formula; symmetry; case; theory; remark; result
AuZn (110) [Pm-3m]/Ba2ZnSb2 (010) [Ibam]; -; -; ML-r²SCAN+rVV10 with HSE06 band edges; this method failed a lab check; electron barrier 0.28 eV
SiO2 (110); P4_2/n, tetragonal; -; ML-DFT (r2SCAN); -; ionization potential 8.06 eV
Na4Ag3Os2AuF18 (11-1); P-1, triclinic; -; ML-DFT (r2SCAN); -; ionization potential 6.00 eV
In0.5625Ga0.4375As/Al0.5Ga0.5As0.375Sb0.625 on InP(001); -; -; ML-HSE06 with spin–orbit coupling; this method failed a lab check; electron barrier from the first layer into the second 1.04 eV
Li3SbSe4; I-42m, tetragonal; at 300 kelvin; ML-DFT (r2SCAN); -; isotopically pure lattice thermal conductivity 3.8 W/(m K)
Hf(CO3)2; P3m1, trigonal; O_Hf–Hf_O double antisite, charge: 0; ML-DFT (r2SCAN); -; energy to exchange two nearby atoms 10.15 eV
BaMg3O4; Cm, monoclinic; -; ML-DFT (r2SCAN); -; energy of formation -2.76 eV per atom
CuBe2AlSe4; I-4, tetragonal; -; ML-HSE06, on the structure from r²SCANh; -; electronic permittivity in HSE06 5.96
KAlO2; R-3m, rhombohedral; neutral O vacancy defect (VO), oxygen chemical potential at its upper limit; ML-DFT (r2SCAN); -; defect formation energy 7.09 eV
Ba2NbN3; Cmce, orthorhombic; Ba-on-N antisite defect (BaN); ML-hybrid DFT (HSE06); further charges may be stable; transition level above valence band (0/-1) 2.38 eV
Mo (100)/ML Bi2Se3 contact; -; -; ML-r²SCAN+rVV10; -; unrelaxed work of separation 5.15 J/m²
Ti3InB; Pm-3m, cubic; -; ML-DFT (r2SCAN); -; shear modulus 100 GPa
amorphous Si57B33Hf10 oxynitride with 24% N; -; -; ML-r²SCAN with HSE06's shift; "a learned potential made the glass; this method failed a lab check"; estimated Tauc gap 5.04 eV
CsMgP; P6_3/mmc, hexagonal; -; ML-hybrid DFT (HSE06); -; estimated band gap 1.69 eV
Rb2MnO4; Pnma, orthorhombic; -; ML-r²SCAN+U and HSE06; -; static permittivity 6.9
Pb3Se4 (100); Pm-3m, cubic; -; ML-r²SCAN+rVV10; -; surface energy 0.30 J/m²
La2Co4Al3Sb; P-4m2, tetragonal; -; ML-DFT (r2SCAN); -; plasma frequency 2.00 eV
Zn0.625Cd0.375Se/In0.5Al0.5As on InP(001); -; -; ML-HSE06 with spin–orbit coupling; this method failed a lab check; electron barrier from the first layer into the second 0.24 eV
Hf; P6_3/mmc, hexagonal; isolated Ta solute atom; ML-DFT (r2SCAN); -; heat of solution from its element 0.67 eV
Mn2Pd6P3; Pmmn, orthorhombic; -; ML-DFT (r2SCAN); -; bulk modulus 147 GPa
YRh2/AlGaN2 (000-1) stack; -; -; ML-DFT (r2SCAN); -; interface energy 1.12 J/m²
W6TeO6S5; P31m, trigonal; -; ML-DFT (r2SCAN); -; electronic permittivity by r2SCAN 9.1
non-crystalline AgGeS (atomic ratio Ag:Ge:S = 20:49:31); -; -; ML-DFT (r2SCAN); a learned potential made the glass; static dielectric constant 25.2
Ca4Mg2BeZn2N6; P2/c; -; ML-DFT (r2SCAN); without LO-TO splitting; top optical phonon 777 cm⁻¹
FeGe2SbO8 (101); Imm2, orthorhombic; -; ML-r²SCAN+U; -; ionization potential 7.76 eV
Cu (100)/ML SnO contact; -; -; ML-r²SCAN+rVV10 with HSE06 band edges; this method failed a lab check; electron barrier 1.59 eV
CoAl (110)/CaWO4 (112) stack; -; -; ML-r²SCAN+rVV10 with HSE06 band edges; -; electron barrier 1.25 eV
Ti5Ge3/4H-SiC (000-1) stack; -; -; ML-DFT (r2SCAN); -; interface energy 1.95 J/m²
monolayer PtTe2 on NbS2; -; -; ML-r²SCAN+rVV10 with HSE06 band edges; this method failed a lab check; electron barrier 1.03 eV
Nb4PdPt3S12; Cm, monoclinic; -; ML-hybrid DFT (HSE06); -; estimated band gap 0.20 eV
non-crystalline Si28.1Al8.9O50.5N12.6; -; -; ML-r²SCAN+rVV10; a learned potential made the glass; density 2.57 g/cm³
Sr2Y2Se5; P-3m1, trigonal; neutral Se vacancy defect (VSe), selenium chemical potential at its upper limit; ML-HSE06+D3; -; defect formation energy 4.57 eV